# Output of a DFT surrogate for real and hypothetical materials (not calculations)

Crystal & Space group & Theory & Remark & Highest-frequency Γ mode without LO–TO splitting [1/cm] \\
\hline
yttrium lithium oxide YLiO2 & P6_3/mmc, #194 & ML-r2SCAN & without LO-TO splitting & 647 \\
mercury indium telluride Hg4In5Te & R-3, #148 & ML-r²SCAN+rVV10 & without LO-TO splitting & 131 \\
cadmium gallium sulfide Cd3Ga2S6 & Fdd2, #43 & ML-r2SCAN & without LO-TO splitting & 369 \\
LiBeBiO3 & P-1 & ML-PBE0 & without LO-TO splitting & 908 \\
Ra4Sn3O10 & Cmce & ML-r2SCAN & without LO-TO splitting & 723 \\
iron aluminum oxide Fe4Al6O13 & Cc, #9 & ML-r²SCAN+U & without LO-TO splitting & 809 \\
Zr8Zn7CuO24 & P21 & ML-r²SCAN+U & without LO-TO splitting & 719 \\
Ce2Mg5WN8 & Cm & ML-r2SCAN & without LO-TO splitting & 801 \\
Cr5Nb4O16 & P-1, #2 & ML-r²SCAN+U & without LO-TO splitting & 782 \\
barium nickel sulfide BaNi2S3 & P4_12_12, #92 & ML-r²SCAN+rVV10 & without LO-TO splitting & 409 \\
strontium palladium platinum oxide Sr2PdPtO6 & C2/c, #15 & ML-r2SCAN & without LO-TO splitting & 647 \\
Al2Zn4AgLiO8 & Pm, #6 & ML-r2SCAN & without LO-TO splitting & 778 \\
radium chromium protactinium oxide Ra2CrPaO6 & P-42m, #111 & ML-r²SCAN+rVV10 & without LO-TO splitting & 719 \\
In5Si2 & P-3m1 & ML-r2SCAN & without LO-TO splitting & 294 \\
Ba3Fe2O6 & I4/mmm & ML-PBEsol+U & without LO-TO splitting & 565 \\
Mn8Sb16O33 & P1, #1 & ML-r2SCAN & without LO-TO splitting & 727 \\
ScSbS3 & R-3m, #166 & ML-r²SCAN+rVV10 & without LO-TO splitting & 335 \\
strontium lanthanum manganese oxide SrLa2MnO6 & C2, #5 & ML-r²SCAN+U & without LO-TO splitting & 655 \\
manganese indium tantalum oxide MnInTaO6 & P-1, #2 & ML-r²SCAN+U & without LO-TO splitting & 817 \\
Sr3Mg2Sn3HgTe9 & C2/m & ML-r²SCAN+rVV10 & without LO-TO splitting & 214 \\
nickel tin selenide Ni2SnSe4 & P4_122, #91 & ML-r2SCAN & without LO-TO splitting & 254 \\
CsBi2VO6 & P-1 & ML-r2SCAN & without LO-TO splitting & 878 \\
Ca5MgO6 & C2/m & ML-r2SCAN & without LO-TO splitting & 510 \\
strontium indium niobium oxide Sr2InNbO6 & Fm-3m, #225 & ML-r2SCAN & without LO-TO splitting & 847 \\
strontium zinc tin sulfide SrZnSnS4 & Ama2, #40 & ML-r²SCAN+rVV10 & without LO-TO splitting & 386 \\
ordered W0.25Mo0.75Te1.5Se0.5 & P-6m2, #187 & ML-r²SCAN+rVV10 & without LO-TO splitting & 316 \\
calcium telluride CaTe & I4/m, #87 & ML-r2SCAN & without LO-TO splitting & 190 \\
copper mercury selenide CuHg4Se5 & P3m1, #156 & ML-r²SCAN+rVV10 & without LO-TO splitting & 214 \\
strontium vanadium oxide SrV4O6 & P4/mmm, #123 & ML-r2SCAN & without LO-TO splitting & 654 \\
AuPd9Cu4Na8Br6 & Pnma, #62 & ML-r²SCAN+rVV10 & without LO-TO splitting & 275 \\
barium magnesium arsenide BaMg5As4 & P-3m1, #164 & ML-r²SCAN+rVV10 & without LO-TO splitting & 292 \\
cesium thorium fluoride Cs2ThF6 & Cmcm, #63 & ML-r2SCAN & without LO-TO splitting & 468 \\